## rutile CoF2 (100)/CaCu5-type YCo5 (0001)
ML-r2SCAN+rVV10 results
remark: this method failed a lab check
work of separation: 2.08 J/m²

## hexagonal Hf (10-11)/hexagonal La (0001)
ML-r2SCAN+rVV10 results
remark: this method failed a lab check
work of separation: 2.60 J/m²